Surrogate-model predictions for known or invented materials:

Hf (P63/mmc), dilute Ba solute / ML-r²SCAN / heat of solution from its element 3.07 eV